Estimates, from a fitted model

Columns: ML-estimated thermal conductivity κ [W/m·K]; ML-estimated compression modulus [GPa]; ML-estimated average volume per atom [Å^3]; ML-estimated θ_D [K]; ML-estimated ΔH_f [eV/at.]
Ba0.75Sr0.25O, 1.56 79 20.1 310 -2.89
BaMg2As2, 4.95 44.8 26.9 320 -1.09
Mn3Ge2Te6, 1.60 28.3 27.6 160 -0.34
HoFe4P11.28Au0.72, 5.8 149 14.15 590 -0.55
Sb2Mo2O7, 3.63 84 13.45 370 -1.75
LiGdS2, 2.15 50 20.9 300 -2.07
Ti0.965V0.05S2, 4.80 45.8 19.04 330 -1.43
tetragonal Rb0.8Ag0.2InSO (P4/nmm, No. 129), 1.25 37.3 23.9 210 -1.35
PrN2 (Cmmm), 9.5 126 13.91 390 -1.01
SrGd3Sb3Pd3, 3.90 78 24.0 210 -1.11
NbTe5, 12.1 34.8 30.3 160 -0.28
GdLuO3, 2.45 155 13.86 390 -3.84
Tl3NbSe4, 0.347 24.0 30.1 120 -0.58
TlFeTe2, 1.29 25.0 28.7 140 -0.23
tetragonal CdIn2Te3.6Se0.4 (I-4, No. 82), 1.18 29.4 33.8 160 -0.47
EuRu2Ge2, 13.6 92 18.49 260 -0.62